Source of all values: a machine-learned model estimating the named method's output, not calculations or measurements. Some random noise has been added.

The ML-predicted r2SCAN data give the interface segregation energy for Pd (fcc) on Si(110) with an extra Zr atom between lattice sites at the interface (remark: an idealized interface) as -3.3 eV.
Density functional theory with ML-predicted r2SCAN puts the interfacial segregation energy for the Cl_i defect at the amorphous Al2O3/Si3Ge(001) interface (remark: an idealized interface; a learned potential made the glass) at -2.8 eV.
[ML-predicted r2SCAN] The interface segregation energy (referenced to the dopant inside the semiconductor, negative if the best interface site attracts it) for an interstitial H atom at the junction of ScGe and Ge(111) (remark: an idealized interface) is -1.1 eV.
Entry for Bi occupying one Si site at the interface that Si(001) forms with Ca5Ge3 (remark: an idealized interface): ML-predicted r2SCAN segregation energy (energy change on moving the dopant from inside the semiconductor to its most stable interface site) = about -1.6 eV.
Modelling one Ta atom in an interstitial position at the interface between Sr and Si(110) (remark: an idealized interface) with ML-predicted r2SCAN, one finds that the interfacial segregation energy (energy at the preferred interface site, taking the semiconductor interior as zero) is -1.1 eV.
For an extra S atom between lattice sites placed at the Hf2Cu-on-Si(001) interface (remark: an idealized interface), we find the ML-predicted r2SCAN segregation energy (best interface site versus semiconductor bulk, negative values favour pile-up) to be -2.2 eV.
The ML-predicted r2SCAN segregation energy (best interface site versus semiconductor bulk, negative values favour pile-up) for vanadium at an interstitial site at the junction of V3Si and Si(110) (remark: an idealized interface) is -2.25 eV.
For the TiN/Si(001) heterointerface hosting a single Mn interstitial (remark: an idealized interface), we find the ML-predicted r2SCAN segregation energy (minimum dopant energy over interface sites minus its energy within the semiconductor) to be -1.9 eV.
Density functional theory with ML-predicted r2SCAN puts the solute segregation energy (energy with the dopant at its preferred interface site less that with it in the semiconductor) for an interstitial W atom at the interface of MgGa2 (relaxed from COD 1523559) on Si(111) (remark: an idealized interface) at -1.84 eV.
The bulk-to-interface segregation energy obtained with ML-predicted r2SCAN for substitutional Se on the Si site sitting between the PtSn2 (relaxed from COD 1539835) film and the Si(001) surface (remark: an idealized interface) is -2.1 eV.
We consider a single vanadium interstitial at the plane of contact between Ti5Ge3 and SiGe(110) (remark: an idealized interface), for which the ML-predicted r2SCAN minimum segregation energy (interface minus semiconductor interior, at the most favourable site) is -1.8 eV.
With exchange and correlation described by ML-predicted r2SCAN, the segregation energy (negative when the best interface site is more stable than a site inside the semiconductor) for In on the Si sublattice at the plane of contact between BeAu and Si(111) (remark: an idealized interface) is -1.19 eV.
Within the ML-predicted r2SCAN approximation, the segregation energy for a substitutional Te atom at the plane of contact between Mo3Ge and Ge(111) (remark: an idealized interface) takes the value -2.73 eV.
